Estimated by a model fitted to DFT

Calculations on Co$_2$FeAl (111) (Fm-3m)/TaAs (103) (I4$_1$md) with estimated r2SCAN+rVV10 yield a separation work of 3.3 J/m2.

Calculations on LiO (11-20) (P6$_3$/mmc)/PtO$_2$ (010) (Pnnm) with estimated r2SCAN+rVV10 yield a separation work of 1.91 J/m2.

Calculations on P-3m1 TiTe2(0001) on Fm-3m Co2MnSn(111) with estimated r2SCAN+rVV10 yield a separation work of 1.71 J/m2.

Calculations on SrZnF$_4$ (001) (I4$_1$/a)/NaTmS$_2$ (10-14) (R-3m) with estimated r2SCAN+rVV10 yield a separation work of 1.05 J/m2.